Estimates from a network trained on simulations for possibly hypothetical materials (not simulated directly).

Fe3As2 (I4/mmm, No. 139), (301) slab by ML-r2SCAN meta-GGA -> surface energy 0.76 J m-2